Formula	Theory	Remark	Density [g/cc]
a-B2O3-Al2O3-La2O3-SiO2 (molar ratio 29.2:20.8:16.7:33.3)	ML-r²SCAN+rVV10	a learned potential made the glass	3.45
a-SnO2-Ga2O3-GeO2 (molar ratio 49.7:24.2:26.1)	ML-r²SCAN+rVV10	a learned potential made the glass	5.69
a-Si0.87Al0.13O0.77N0.77	ML-r²SCAN+rVV10	a learned potential made the glass	2.79
amorphous In54Sn23Ga23 oxide	ML-r²SCAN+rVV10	a learned potential made the glass	6.51
a-Si0.73Zr0.21B0.06O0.79N0.79	ML-r²SCAN+rVV10	a learned potential made the glass	3.32
amorphous Hf37Ti33Sc30 oxynitride with 11% N	ML-r²SCAN+rVV10	a learned potential made the glass	6.25
a-La0.62Hf0.35Al0.03O0.84N0.56	ML-r²SCAN+rVV10	a learned potential made the glass	7.23
a-Al2O3-HfO2-Ta2O5-Y2O3 (molar ratio 35.2:40:14.4:10.4)	ML-r²SCAN+rVV10	a learned potential made the glass	6.35
amorphous Si49Y35La12Ti4 oxynitride with 41% N	ML-r²SCAN+rVV10	a learned potential made the glass	4.33
a-Nb2O5-TiO2 (molar ratio 69.5:30.5)	ML-r²SCAN+rVV10	a learned potential made the glass	4.17
amorphous Ti79Ni13B8 alloy	ML-r²SCAN	a learned potential made the glass	5.02
a-Se76Sr24	ML-r²SCAN+rVV10	a learned potential made the glass	4.57
amorphous As80N12Ca8 oxynitride with 78% N	ML-r²SCAN+rVV10	a learned potential made the glass	4.04
amorphous W51Y49	ML-r²SCAN	a learned potential made the glass	9.47
amorphous Co55Ni18Zr15Ta12 alloy	ML-r²SCAN	a learned potential made the glass	9.85
a-Nb2O5-TiO2-BaO (molar ratio 32.5:41.1:26.5)	ML-r²SCAN+rVV10	a learned potential made the glass	4.58
amorphous Mg68W21P11 alloy	ML-r²SCAN	a learned potential made the glass	4.53
a-B2O3-Al2O3-CaO-SiO2 (molar ratio 35.8:30.8:16.7:16.7)	ML-r²SCAN+rVV10	a learned potential made the glass	2.46
amorphous Zr47Ba28Ti25 oxide	ML-r²SCAN+rVV10	a learned potential made the glass	5.00
a-Ta2O5-SrO (molar ratio 55:45)	ML-r²SCAN+rVV10	a learned potential made the glass	6.96
amorphous In81Nb15Sn4 oxide	ML-r²SCAN+rVV10	a learned potential made the glass	6.55
amorphous Sb13Nb5Se70S12	ML-r²SCAN+rVV10	a learned potential made the glass	4.38
amorphous Al41Zn33Sn26 oxide	ML-r²SCAN+rVV10	a learned potential made the glass	4.99
amorphous Al61Ge39	ML-r²SCAN	a learned potential made the glass	4.20